Surrogate-model predictions

Crystal; Space group; System; Method; Remark; Result
elemental silicon-I; -; nitrogen at an interstitial site adjacent to nickel at an interstitial site; ML-estimated HSE; -; binding energy (positive if they attract) (N_i(-1) + Ni_i(0) → N_i–Ni_i(-1)) 0.86 eV
4H-SiC; P63mc; Au on C's site next to Hf on C's site; ML-predicted HSE; shallow levels aren't counted; transition level above valence band (+2/+1) 0.68 eV
m-zirconium oxide; -; aluminum on the zirconium site adjacent to beryllium at an interstitial site; ML-estimated HSE; shallow levels aren't counted; transition level above valence band (+2/+1) 0.3 eV
m-hafnium dioxide; -; carbon on the oxygen site adjacent to vanadium at an interstitial site; ML-HSE; shallow levels aren't counted; transition level above valence band (-2/-3) 5.39 eV
rutile titania; P4₂/mnm; arsenic interstitial migration, triply positive; estimated r²SCAN; -; migration barrier 1.14 eV
alpha-aluminium oxide; -; tungsten on the aluminum site adjacent to cobalt at an interstitial site; ML-HSE; -; binding energy (positive if they attract) (Fermi level at the valence band's top) -2.86 eV
wurtzite gallium(III) nitride; -; magnesium on the gallium site adjacent to strontium on the gallium site; ML-HSE; -; binding energy (positive if they attract) (Mg_Ga(-1) + Sr_Ga(+1) → Mg_Ga–Sr_Ga(0)) 0.73 eV
monoclinic gallia; -; indium on the gallium site adjacent to chromium at an interstitial site; ML-predicted HSE; -; binding energy (positive if they attract) (Fermi level at mid-gap) -0.01 eV
tetragonal stannous oxide; P4/nmm; germanium interstitial migration, doubly negative; ML-HSE; -; migration barrier 0.98 eV
tetragonal strontium titanium oxide; -; copper on the titanium site adjacent to tungsten on the titanium site; estimated HSE; -; binding energy (positive if they attract) (Cu_Ti(-2) + W_Ti(+2) → Cu_Ti–W_Ti(0)) 0.29 eV
zinc-blende gallium(III) arsenide; F4̄3m; niobium on the gallium site adjacent to sodium at an interstitial site; ML-HSE; -; binding energy (positive if they attract) (Nb_Ga(+2) + Na_i(+1) → Nb_Ga–Na_i(+3)) -0.53 eV
HfSiO4; I41/amd; Sn on Hf's site next to interstitial Cu; ML-HSE; shallow levels aren't counted; transition level above valence band (+1/-1) 4.53 eV
2H-aluminium nitride; -; sulfur on the nitrogen site adjacent to carbon at an interstitial site; surrogate HSE; -; binding energy (positive if they attract) (Fermi level at mid-gap) 0.16 eV
ordered Hf₀.₅Zr₀.₅O₂; Pc; aluminum on the hafnium site adjacent to tellurium on the oxygen site, ordered alloy structure; ML-HSE; -; binding energy (positive if they attract) (Al_Hf(-1) + Te_O(+2) → Al_Hf–Te_O(+1)) 2.07 eV
wurtzite zinc(II) oxide; -; zirconium on the zinc site adjacent to nitrogen at an interstitial site; ML-estimated HSE; -; binding energy (positive if they attract) (Zr_Zn(+2) + N_i(0) → Zr_Zn–N_i(+2)) 0.43 eV
rhombohedral lithium metatantalate; R3c; migration of the Ga_O–v_O pair, singly positive; ML-predicted HSE; -; migration barrier 2.73 eV
low quartz (silicon dioxide); -; zirconium on the silicon site adjacent to beryllium at an interstitial site; surrogate HSE; -; binding energy (positive if they attract) (between neutral defects) 0.65 eV
Ge; Fd-3m; F migration by the vacancy mechanism, diamond-cubic, on Ge's site, paired with a vacancy of Ge, charge -1; ML-predicted r²SCAN; -; migration barrier 1.44 eV
rutile stannic oxide; P4₂/mnm; antimony on the tin site adjacent to fluorine at an interstitial site; estimated HSE; -; binding energy (positive if they attract) (Sb_Sn(+1) + F_i(-1) → Sb_Sn–F_i(0)) 0.5 eV
α-beryllia; -; gallium on the oxygen site adjacent to a missing oxygen atom; estimated HSE; -; binding energy (positive if they attract) (Fermi level at the conduction band's bottom) -1.54 eV
rutile germanium oxide; -; gallium on the germanium site adjacent to lutetium on the germanium site; estimated HSE; shallow levels aren't counted; transition level above valence band (0/-1) 0.74 eV
CaF2; Fm-3m; Sr on Ca's site next to interstitial Li; ML-estimated HSE; shallow levels aren't counted; transition level above valence band (+2/+1) 0.35 eV
bixbyite indium sesquioxide; Ia3̄; phosphorus interstitial migration, singly negative; ML-HSE; -; migration barrier 1.73 eV